# Output of a DFT surrogate for real and hypothetical materials (not simulated directly)

With ML-r²SCAN+rVV10, we obtain for orthorhombic ordered Hg₀.₂₅Zn₀.₇₅O [Amm2] a hole effective mass mh* of 1.57 m₀. With ML-r²SCAN, we obtain for a dilute Si solute in cubic zirconium [Im3̄m] a dissolution energy from the elemental solute of -1.00 eV. Calculations on the PbF₂(110)–Cd(0001) interface with ML-r²SCAN+rVV10 with HSE06 band edges yield an n-type barrier height of 2.05 eV. With ML-HSE, we obtain for Si replacing B (Si(B)) in monoclinic B5 Na1 O9 Pb1 [P2₁/c] (remark: further charges may be stable) an ε(0/1-) − Ev of 4.69 eV. With ML-HSE06 with spin–orbit coupling, we obtain for In₀.₄₃₇₅Ga₀.₅₆₂₅As₀.₃₁₂₅P₀.₆₈₇₅/MgS₁₋ₓSeₓ (x = 0.3125), coherently strained to (110)-oriented GaAs₀.₅P₀.₅ (remark: this method failed a lab check) an electron barrier from In₀.₄₃₇₅Ga₀.₅₆₂₅As₀.₃₁₂₅P₀.₆₈₇₅ into MgS₀.₆₈₇₅Se₀.₃₁₂₅ of 0.33 eV. Calculations on monoclinic Ce2 O6 Zr1 [C2/c] with ML-r²SCAN yield an estimated Eg of 2.17 eV. With ML-r²SCAN, we obtain for a neutral vanadium vacancy (Vac(V)) in monoclinic Nb1 O6 V2 [P2₁] (vanadium-rich environment) an E_f of 5.02 eV. With ML-r²SCAN+rVV10, we obtain for melt-quenched amorphous (TiO₂)₀.₇₄(PbO)₀.₁₇(SiO₂)₀.₀₉ (remark: a learned potential made the glass) a per-atom formation energy of -3.05 eV/atom. Calculations on trigonal As1 Ba2 Ge1 P1 [P3m1] (T = 300 K) with ML-r²SCAN+rVV10 yield a lattice thermal conductivity κ_pure of isotopically pure material of 2.12 W/(m K). Calculations on Mn2S3 [C2/m] with ML-r²SCAN yield a shear modulus of 31.3 GPa. With ML-r²SCAN, we obtain for a-Ta₆₄Ni₃₆ (at.%) (remark: a learned potential made the glass) a volumetric mass density of 14.76 g cm⁻³. With ML-RPBE, we obtain for the tetragonal Cr3 Ge1(110) surface [P4₂/n] a RPBE ΔE_ads(*H) of -0.48 eV.